Surrogate-model predictions

fcc Th(100)/monoclinic ZnV2O6(001)
functional: estimated r²SCAN+rVV10
remark: this method failed a lab check: work of separation
work per unit area to separate the interface into two free surfaces: 3.27 J/m^2

rhombohedral NaTmS2(10-14)/orthorhombic Ag2SO4(011)
functional: estimated r²SCAN+rVV10
work per unit area to separate the interface into two free surfaces: 1.05 J/m^2

hexagonal Hf(10-11)/rhombohedral As(0001)
functional: estimated r²SCAN+rVV10
work per unit area to separate the interface into two free surfaces: 2.38 J/m^2

cubic Ba3SnO(110)/bcc Li(100)
functional: estimated r²SCAN+rVV10
work per unit area to separate the interface into two free surfaces: 0.8 J/m^2

Fd-3m LaNi2(111) on P-3m1 ZrTe2(0001)
functional: estimated r²SCAN+rVV10
work per unit area to separate the interface into two free surfaces: 1.44 J/m^2

hexagonal Sm(0001)/cubic ZrMo2(110)
functional: estimated r²SCAN+rVV10
work per unit area to separate the interface into two free surfaces: 3.36 J/m^2

P63mc Ru7B3(0001) on Im-3m Li(111)
functional: estimated r²SCAN+rVV10
work per unit area to separate the interface into two free surfaces: 3.3 J/m^2

tetragonal Ti2N(111)/cubic LaCd(110)
functional: estimated r²SCAN+rVV10
work per unit area to separate the interface into two free surfaces: 2.51 J/m^2

Pnma NdScO3(101) on Fm-3m NdN(100)
functional: estimated r²SCAN+rVV10
work per unit area to separate the interface into two free surfaces: 1.42 J/m^2

rhombohedral Ni3S2(10-11)/cubic LaMg(111)
functional: estimated r²SCAN+rVV10
work per unit area to separate the interface into two free surfaces: 2.76 J/m^2

P4132 Ta3Al2C(110) on F-43m CdS(110)
functional: estimated r²SCAN+rVV10
remark: this method failed a lab check: work of separation
work per unit area to separate the interface into two free surfaces: 2.01 J/m^2

orthorhombic PbBr2(001)/rhombohedral Sr2NI(11-20)
functional: estimated r²SCAN+rVV10
work per unit area to separate the interface into two free surfaces: 0.51 J/m^2

CaCu5-type YCo5(0001)/orthorhombic Si2N2O(010)
functional: estimated r²SCAN+rVV10
remark: this method failed a lab check: work of separation
work per unit area to separate the interface into two free surfaces: 2.85 J/m^2

cubic HoTl(110)/tetragonal CuMnAs(001)
functional: estimated r²SCAN+rVV10
work per unit area to separate the interface into two free surfaces: 2.66 J/m^2

orthorhombic CaH2(001)/trigonal Cs2PtC2(10-10)
functional: estimated r²SCAN+rVV10
work per unit area to separate the interface into two free surfaces: 0.55 J/m^2

Ce(111) coating on X2 oxyorthosilicate-structured Y2SiO5(001)
functional: estimated r²SCAN+rVV10
remark: this method failed a lab check: a work of adhesion's change between two substrates
reversible work per unit area to separate the interface into two free surfaces: 1.55 J/m^2

cubic ScPt(110)/cubic TaC(100)
functional: estimated r²SCAN+rVV10
work per unit area to separate the interface into two free surfaces: 2.58 J/m^2

cubic FeRh(100)/orthorhombic PdSe2(001)
functional: estimated r²SCAN+rVV10
remark: this method failed a lab check: work of separation
work per unit area to separate the interface into two free surfaces: 2.56 J/m^2

bcc Nb(110)/orthorhombic SrSn(111)
functional: estimated r²SCAN+rVV10
work per unit area to separate the interface into two free surfaces: 1.97 J/m^2

Bi(0001) coating on B-terminated aluminium diboride-structured TiB2(0001)
functional: estimated r²SCAN+rVV10
remark: this method has passed no lab check, and failed one on pairs that react
reversible work per unit area to separate the interface into two free surfaces: 1.44 J/m^2

rhombohedral Ni3S2(21-31)/hexagonal WC(11-20)
functional: estimated r²SCAN+rVV10
work per unit area to separate the interface into two free surfaces: 2.51 J/m^2

tetragonal TiGa3(101)/AlB2-type YSi2(11-20)
functional: estimated r²SCAN+rVV10
work per unit area to separate the interface into two free surfaces: 2.01 J/m^2

hexagonal WC(11-20)/orthorhombic Ag2SO4(001)
functional: estimated r²SCAN+rVV10
remark: this method failed a lab check: work of separation
work per unit area to separate the interface into two free surfaces: 2.22 J/m^2

cubic V3Sb(100)/cubic LaPd3(111)
functional: estimated r²SCAN+rVV10
work per unit area to separate the interface into two free surfaces: 2.85 J/m^2

trigonal Co2AlSi2(0001)/TaN(10-11) (P-6m2)
functional: estimated r²SCAN+rVV10
work per unit area to separate the interface into two free surfaces: 3.58 J/m^2

orthorhombic Pd3S(001)/cubic CdSe(110)
functional: estimated r²SCAN+rVV10
remark: this method failed a lab check: work of separation
work per unit area to separate the interface into two free surfaces: 1.26 J/m^2

Ag(001) coating on molybdenum disilicide-structured MoSi2(110)
functional: estimated r²SCAN+rVV10
remark: this method has passed no lab check, and failed one on pairs that react
reversible work per unit area to separate the interface into two free surfaces: 2.23 J/m^2

Fm-3m CoSi2(110) on Fm-3m ScB12(110)
functional: estimated r²SCAN+rVV10
work per unit area to separate the interface into two free surfaces: 4.06 J/m^2

trigonal Ti6O(0001)/CsCl-type SmRh(111)
functional: estimated r²SCAN+rVV10
work per unit area to separate the interface into two free surfaces: 3.91 J/m^2

orthorhombic CaTi2O4(001)/rhombohedral ZnTiO3(0001)
functional: estimated r²SCAN+rVV10
remark: this method failed a lab check: work of separation
work per unit area to separate the interface into two free surfaces: 1.96 J/m^2

fcc Al(100)/tetragonal LiOH(001)
functional: estimated r²SCAN+rVV10
remark: this method failed a lab check: work of separation
work per unit area to separate the interface into two free surfaces: 0.21 J/m^2

orthorhombic Pd2B(010)/hexagonal BeO(11-20)
functional: estimated r²SCAN+rVV10
remark: this method failed a lab check: work of separation
work per unit area to separate the interface into two free surfaces: 0.81 J/m^2